Predictions of a model fitted to DFT for known or invented materials (not calculations).

Cs1 Na1 S5 Zr2 [P-62c] / ML-r²SCAN+rVV10 shifted to the HSE06 gap / n(E ⊥ c) at 589 nm: 2.79
Hf2Pd2InBi [I-42d] / ML-r²SCAN shifted to the HSE06 gap / n(E ⊥ c) at 589 nm: 5.07
Mg3BeTe4 [I-42m] / ML-r²SCAN+rVV10 shifted to the HSE06 gap / n(E ⊥ c) at 589 nm: 2.51
FrPb2F5 [I4/mmm] / ML-r²SCAN+rVV10 shifted to the HSE06 gap / n(E ⊥ c) at 589 nm: 1.85
Li2CaV4O12 [P4/nbm] / ML-r²SCAN shifted to the HSE06 gap / n(E ⊥ c) at 589 nm: 2.03
Cr1 Ir1 O6 Te1 [P-31c] / ML-r²SCAN+U shifted to the HSE06 gap / n(E ⊥ c) at 589 nm: 2.59
Ga1 O3 Si1 [P-31m] / ML-r²SCAN shifted to the HSE06 gap / n(E ⊥ c) at 589 nm: 1.79
K1 Li3 O6 Se2 [P-3] / ML-r²SCAN shifted to the HSE06 gap / n(E ⊥ c) at 589 nm: 1.72